formula  symmetry  theory  Drude plasma energy (maximum over directions) [eV]
Ca₃Hf₃Ta₂Ga₃Rh₉  I4mm  ML-r²SCAN  3.09
Hf₂RuS₄  Pm  ML-r²SCAN  1.63
P5Pt2  C2/c  ML-r²SCAN  3.11
Sc₃Pd₅  Cmcm  ML-r²SCAN  3.70
Mg6LiCa  P-6m2  ML-r²SCAN  5.35
Y₇Sc₆In₉Ni₄Pt₆  Amm2  ML-r²SCAN  4.01
Ca₄PdAg  C2/c  ML-r²SCAN  3.51
Ir₂NbZn  I4/mmm  ML-r²SCAN  7.95